Surrogate-model predictions

Compound  Functional  Remark  Work of separation [J/m²]
I4/mmm OsAl2(101) on P42/mnm CoF2(100)  surrogate r2SCAN+rVV10  -  2.2
TiAl (001) [P4/mmm] grown on OsP2 (101) [Pnnm]  surrogate r2SCAN+rVV10  this method failed a lab check: work of separation  4.8
Pd5B2 (100) [C2/c] grown on MgPdF6 (0001) [R-3]  surrogate r2SCAN+rVV10  this method failed a lab check: work of separation  2.2
Ru7B3 (0001) [P6_3mc] grown on Ge2Sb2Te5 (0001) [P-3m1]  surrogate r2SCAN+rVV10  this method failed a lab check: work of separation  2.7
P-3m1 Co2AlSi2(0001) on P63/mmc Mg(0001)  surrogate r2SCAN+rVV10  -  2
Nb2C (100) [Pnma] grown on Hf3AlN (001) [Cmcm]  surrogate r2SCAN+rVV10  -  3.3
P4/mmm CoPt(100) on R-3c Ni3C(10-14)  surrogate r2SCAN+rVV10  -  4.6
Im-3m Fe(110) on Cmc21 Zn2PN3(100)  surrogate r2SCAN+rVV10  this method failed a lab check: work of separation  1.9
Be (0001) [P6_3/mmc] grown on Nb5Te4 (110) [I4/m]  surrogate r2SCAN+rVV10  -  1.1
Na (110) [Im-3m] grown on SrN6 (113) [Fddd]  surrogate r2SCAN+rVV10  this method failed a lab check: work of separation  0.4
Ir(001) on W2B(101) (CuAl2 structure)  surrogate r2SCAN+rVV10  this method has passed no lab check, and failed one on pairs that react  6.4
Y(0001) on KCl(001) (rock salt structure)  surrogate r2SCAN+rVV10  this method failed a lab check: a work of adhesion's change between two substrates  0.5
YVO4 (100) (zircon structure)/RuAl (110) interface  surrogate r2SCAN+rVV10  this method failed a lab check: a work of adhesion's change between two substrates  1
Im-3m W(100) on R-3m LaCuO2(11-20)  surrogate r2SCAN+rVV10  this method failed a lab check: work of separation  2.4
NiAs (10-10) [P6_3/mmc] grown on Y2C (10-14) [R-3m]  surrogate r2SCAN+rVV10  -  2.9
Nb (110) [Im-3m] grown on TeO2 (101) [P4_12_12]  surrogate r2SCAN+rVV10  this method failed a lab check: work of separation  3.7